orthorhombic CrPt4 [Pnnm] by ML-r2SCAN => average linear thermal expansion coefficient at 300 K 10 ppm/°C
tetragonal Sr3Hf4Sc8Cu3N6 [I-4m2] by ML-r2SCAN => average linear thermal expansion coefficient at 300 K 9 ppm/°C
Ti2MnC3 [P-3m1] by ML-r2SCAN, quasi-harmonic to first order => r²SCAN orientation-averaged coefficient of linear thermal expansion at 300 K 7 ppm/°C
hexagonal ScCuGe [P-62m] by ML-r2SCAN, quasi-harmonic to first order => r²SCAN orientation-averaged coefficient of linear thermal expansion at 300 K 13 ppm/°C